These notes report only estimates from a machine-learned model of what the named methods would give, not calculations or measurements. Some random noise has been added.

The predicted segregation energy (best interface site versus semiconductor bulk, negative values favour pile-up) for an extra Cr atom between lattice sites at the interface that SiGe (001) forms with a-Ca0.8Ge0.2O1.2 (remark: an idealized interface; a learned potential made the glass), using ML-estimated DFT (r2SCAN), is -1.3 eV.
In this work, the interfacial segregation energy (energy at the preferred interface site, taking the semiconductor interior as zero) for B at an interstitial site in the interfacial region of La/Ge (111) (remark: an idealized interface) at the ML-estimated DFT (r2SCAN) level is -3.7 eV.
Estimated E_bind (neutral defects, positive if bound) for a defect pair of a Cr interstitial defect and a vanadium atom occupying a Si lattice site in beta-Si3N4 (ML-estimated hybrid DFT (HSE06)): about 1.7 eV.
What does ML-estimated hybrid DFT (HSE06) give for the pair binding energy for neutral defects (positive means attraction) of a defect pair of interstitial Sc and interstitial S in 4H-SiC? 3.4 eV.
The segregation energy (energy change on moving the dopant from inside the semiconductor to its most stable interface site) for the vanadium interstitial located at the Si (001)/Pt3In boundary (remark: an idealized interface), according to ML-estimated DFT (r2SCAN), is -2.4 eV.
The binding energy for neutral pair from neutral constituents (positive = bound) that ML-estimated hybrid DFT (HSE06) assigns to Au on C's site next to Te on C's site in C (Fd-3m) is 1.96 eV.
The ML-estimated hybrid DFT (HSE06) value of the total binding energy (neutral cluster relative to all its separate neutral parts, positive if bound) for the Mg2C2V complex in Ge is 2.2 eV.
The ML-estimated r2SCAN+rVV10 result for the work of adhesion (energy per area to part the interface into relaxed surfaces, leaving the impurity where the energy is lower) of the In (101)-on-Al-terminated Ta2AlC (0001) interface carrying 6.1e14 atoms/cm² of N (remark: this method has passed no lab check, and failed one on pairs that react) is 1.2 J m⁻².
Next is diamond cubic elemental silicon (No. 227) containing a single Nb interstitial attached to a complex of one vacancy and two Se on adjoining lattice sites (remark: all defects neutral), where ML-estimated hybrid DFT (HSE06) puts the incremental interstitial binding energy at 2.0 eV.
